These calculated values have been blurred a little, so none is exact.

If approximate r2SCAN meta-GGA is used for Ca interstitial migration in AlAs (q=+2), the resulting migration barrier (in all three dimensions) is 1.3 eV.
Method: approximate r2SCAN meta-GGA; property: migration barrier (in all three dimensions); structure: La migration by the interstitial mechanism in ZnTe (F-43m, zinc-blende, charge +3) (remark: The r2SCAN search in the smaller supercell gave a path whose top lies 0.3 eV above this path's highest saddle in that same cell); value: about 1.05 eV.
For the migration barrier (in all three dimensions) of La migration by the interstitial mechanism in Y3Al5O12 (Ia-3d, garnet, charge +3) (remark: r2SCAN's barrier changed by -0.34 eV from the smaller supercell to the larger, so it may not be converged in the cell's size; In r2SCAN a form with the displaced host atom further from the guest, or the host further rearranged, lies up to 0.4 eV below the lowest compact form), approximate HSE06 hybrid DFT yields about 2.18 eV.
Within approximate r2SCAN meta-GGA, the migration barrier (along [0 0 1]) for Mo interstitial migration in corundum Al₂O₃ (q=+3, unpaired electrons: 3) (remark: 1 of the search's elastic bands or relaxations gave no result, which could hide a lower path) comes to 3.72 eV.
The migration barrier (in all three dimensions) for Hf interstitial migration in bixbyite Y₂O₃ (q=+2), according to approximate r2SCAN meta-GGA, is 2.2 eV.
The approximate r2SCAN meta-GGA data give the migration barrier (within the (0 0 1) plane) for Fe interstitial migration in AlN (q=0, unpaired electrons: 2) (remark: 2 of the search's elastic bands or relaxations gave no result, which could hide a lower path) as about 1.03 eV.
With approximate r2SCAN meta-GGA, the migration barrier (in all three dimensions) for O interstitial migration in GaSb (q=0) is about 0.82 eV.
Note that the approximate r2SCAN meta-GGA migration barrier (in all three dimensions) for Ca interstitial migration in bixbyite Y₂O₃ (q=+2) is about 1.29 eV.
When La interstitial migration in rutile GeO₂ (q=+3) (remark: r2SCAN's barrier changed by -0.31 eV from the smaller supercell to the larger, so it may not be converged in the cell's size; In r2SCAN a form with the displaced host atom further from the guest, or the host further rearranged, lies up to 0.1 eV below the lowest compact form) is treated with approximate HSE06 hybrid DFT, the migration barrier (in all three dimensions) is 1.90 eV.
Question: For Ta interstitial migration in zircon-type ZrSiO₄ (q=+2, unpaired electrons: 1), what is the migration barrier (along [0 0 1]) in approximate HSE06 hybrid DFT? Answer: about 0.64 eV.
Checked the approximate HSE06 hybrid DFT migration barrier (in all three dimensions) for Au interstitial migration in garnet Y₃Al₅O₁₂ (q=+1) and got 1.34 eV.
In the approximate r2SCAN meta-GGA description of diffusion of O-site S via O vacancies in rutile TiO₂ (q=+2), the migration barrier (within the (0 0 1) plane) is 0.95 eV.
Entry for diffusion of O-site F via O vacancies in bixbyite Sc₂O₃ (q=+3) (remark: The guest and the vacancy have formal charges of one sign, so they may repel, and be kept together only by the definition): approximate r2SCAN meta-GGA migration barrier (in all three dimensions) = about 0.96 eV.
Question: For Sn migration by the interstitial mechanism in ZnSe (F-43m, zinc-blende, charge 0), what is the migration barrier (in all three dimensions) in approximate HSE06 hybrid DFT? Answer: about 0.63 eV.
The entry for C interstitial migration in GaSb (q=0) records the approximate HSE06 hybrid DFT migration barrier (in all three dimensions) as 0.2 eV.
For the migration barrier (within the (0 0 1) plane) of Mo interstitial migration in ZnO (q=+4, unpaired electrons: 2) (remark: In r2SCAN a form with the displaced host atom further from the guest, or the host further rearranged, lies up to 0.8 eV below the lowest compact form), approximate HSE06 hybrid DFT yields 0.93 eV.
We report the approximate r2SCAN meta-GGA migration barrier (in all three dimensions) for B interstitial migration in AlAs (q=-1) as 0.41 eV.
The approximate r2SCAN meta-GGA prediction for the migration barrier (in all three dimensions) of diffusion of Ni-site Mg via Ni vacancies in fluorite-type NiSi₂ (remark: In r2SCAN the search met a form with two or more host atoms on other elements' sites, 2.6 eV under the path's top; The r2SCAN search in 96 sites also met a path whose top is at only about 3.5 eV) is about 3.87 eV.
